According to ML-r2SCAN+rVV10, N24H30Ti4O14 (P-1) has a shear modulus of 12.7 GPa. At the ML-DFT (r2SCAN) level, La12SnPt3 (P4/mmm) shows a predicted band gap of 0.00 eV. At the ML-DFT (r2SCAN) level, amorphous In80Cu10Ta7Sn3 oxide (remark: a learned potential made the glass) shows a static dielectric constant of 17.0. According to ML-HSE06 with spin-orbit coupling where it matters, averaged at 300 K, over all directions, CsPuSnTe3 (P2_1/m) has a mean hole mass in HSE06 of 1.10 mₑ. According to ML-r2SCAN+rVV10 with HSE06 band edges, P63/mmc Mg(10-10) on P-3m1 La2O2S(0001) (remark: this method failed a lab check) has an electron barrier of 0.70 eV. According to ML-DFT (r2SCAN), the a-SiO2/a-HfO2 interface with Ta–Te oxide interlayer (cation ratio 75:25) (remark: a learned potential made the glass; this method failed a lab check; the HfO2 is largely crystalline) has a threshold shift of -0.527 V. According to ML-r2SCAN+U+rVV10, the (101) face of MnNi(OH)3 (P2_12_12_1) has an ionization potential of 4.40 eV. According to ML-DFT (r2SCAN), the (001) face of Fe2Ru7Al2B8 (Imm2) has a surface energy of 2.29 J/m².